amorphous Si-La-Al-O (cation ratio Si:La:Al = 68:25:7); ML-r2SCAN+rVV10 (remark: a learned potential made the glass); Young's modulus (Y): 70 GPa
amorphous boron (2.484 g/cm3); ML-r2SCAN+rVV10 (remark: a learned potential made the glass); Young's modulus (Y): 351 GPa
amorphous La75Al15Te6Hf4 oxide; ML-r2SCAN+rVV10 (remark: a learned potential made the glass); Young's modulus (Y): 81 GPa
amorphous Nb-H (8 at.% H, balance Nb, 2.949 g/cm3); ML-r2SCAN+rVV10 (remark: a learned potential made the glass); Young's modulus (Y): 186 GPa